MoGeO4 in #15, calculated at 300 K by ML-r2SCAN meta-GGA → tunnelling percent of conductivity 2.9